Neural-network predictions for materials that may not exist (not first-principles results):

amorphous Al2O3 with a Ca3W overlayer
functional: ML-DFT-r2SCAN
remark: a learned potential made the glass; this method failed a lab check
metal gate effective work function: 3.28 eV

amorphous Al2O3 with a largely disordered VZr overlayer, interfacial oxygen 2 nm⁻²
functional: ML-DFT-r2SCAN
remark: a learned potential made the glass; this method failed a lab check
metal gate effective work function: 3.50 eV

amorphous HfO2 with a PbTl overlayer, interfacial oxygen 7 nm⁻²
functional: ML-DFT-r2SCAN
remark: a learned potential made the glass; this method failed a lab check
metal gate effective work function: 5.01 eV

crystalline TaZrC2 on amorphous SiO2
functional: ML-DFT-r2SCAN
remark: a learned potential made the glass; this method failed a lab check
metal gate effective work function: 3.81 eV

amorphous ZrO2 with a ZrN overlayer
functional: ML-DFT-r2SCAN
remark: a learned potential made the glass; this method failed a lab check
metal gate effective work function: 3.49 eV

amorphous HfSiO4 with a crystalline TaC overlayer
functional: ML-DFT-r2SCAN
remark: a learned potential made the glass; this method failed a lab check
metal gate effective work function: 4.24 eV

IrLa on amorphous HfSiO4
functional: ML-DFT-r2SCAN
remark: a learned potential made the glass; this method failed a lab check
metal gate effective work function: 3.72 eV

crystalline Ti3MoC4 on amorphous Al2O3 with 2 O/nm² between them
functional: ML-DFT-r2SCAN
remark: a learned potential made the glass; this method failed a lab check
metal gate effective work function: 4.85 eV

amorphous ZrO2 with a Mn3W overlayer
functional: ML-DFT-r2SCAN
remark: a learned potential made the glass; this method failed a lab check
metal gate effective work function: 4.16 eV

amorphous HfO2 with a CoHf overlayer, interfacial oxygen 2 nm⁻²
functional: ML-DFT-r2SCAN
remark: a learned potential made the glass; this method failed a lab check
metal gate effective work function: 3.71 eV

amorphous SiO2 with a W3Sr overlayer
functional: ML-DFT-r2SCAN
remark: a learned potential made the glass; this method failed a lab check
metal gate effective work function: 2.97 eV

Si3Be on amorphous ZrO2
functional: ML-DFT-r2SCAN
remark: a learned potential made the glass; this method failed a lab check
metal gate effective work function: 3.77 eV

amorphous ZrO2 with an IrSn overlayer
functional: ML-DFT-r2SCAN
remark: a learned potential made the glass; this method failed a lab check
metal gate effective work function: 4.32 eV

crystalline Ti3MgN4 on amorphous ZrO2
functional: ML-DFT-r2SCAN
remark: a learned potential made the glass; this method failed a lab check
metal gate effective work function: 3.67 eV

amorphous ZrO2 with a largely disordered HfPt overlayer
functional: ML-DFT-r2SCAN
remark: a learned potential made the glass; this method failed a lab check
metal gate effective work function: 3.66 eV

crystalline Sr3CrN4 on amorphous ZrO2
functional: ML-DFT-r2SCAN
remark: a learned potential made the glass; this method failed a lab check
metal gate effective work function: 3.68 eV

LaNi on amorphous ZrO2
functional: ML-DFT-r2SCAN
remark: a learned potential made the glass; this method failed a lab check
metal gate effective work function: 3.57 eV

amorphous ZrO2 with an AuGa overlayer
functional: ML-DFT-r2SCAN
remark: a learned potential made the glass; this method failed a lab check
metal gate effective work function: 4.08 eV

amorphous Al2O3 with a ReRh overlayer
functional: ML-DFT-r2SCAN
remark: a learned potential made the glass; this method failed a lab check
metal gate effective work function: 4.65 eV

amorphous ZrO2 with a crystalline Ti3ZrN4 overlayer
functional: ML-DFT-r2SCAN
remark: a learned potential made the glass; this method failed a lab check
metal gate effective work function: 3.60 eV

Y3Nb on amorphous Al2O3
functional: ML-DFT-r2SCAN
remark: a learned potential made the glass; this method failed a lab check
metal gate effective work function: 3.40 eV

amorphous ZrO2 with a crystalline HfLu overlayer
functional: ML-DFT-r2SCAN
remark: a learned potential made the glass; this method failed a lab check
metal gate effective work function: 3.51 eV

amorphous Al2O3 with a Be3Ir overlayer
functional: ML-DFT-r2SCAN
remark: a learned potential made the glass; this method failed a lab check
metal gate effective work function: 3.73 eV

amorphous SiO2 with a largely disordered ScTa overlayer
functional: ML-DFT-r2SCAN
remark: a learned potential made the glass; this method failed a lab check
metal gate effective work function: 3.40 eV